Approximate values from a learned model for known or invented materials (not simulated directly):

Calculations on a N substitutional on Se in Y2PdSeSO6 [P-1] with ML-hybrid DFT (HSE06) (remark: further charges may be stable) yield a trap depth Ec − Et (0/-1) of 1.77 eV.
Calculations on Bi2MnO4 (bismuth manganese oxide) [P4/ncc] (at 300 K) with ML-DFT (r2SCAN) yield a frequency below which phonons contribute 90% of κL of 171 cm⁻¹.
Calculations on NaMnCrTe3 (sodium manganese chromium telluride) [P-6c2] with ML-DFT (r2SCAN) yield a Debye temperature ΘD based on the mean phonon frequency ⟨ω⟩ of 233 K.
Calculations on Cu3NbO4 (copper niobium oxide) [P-43m] with ML-r2SCAN+rVV10 and r2SCAN yield a mean energy of the longitudinal polar phonons of 46.3 meV.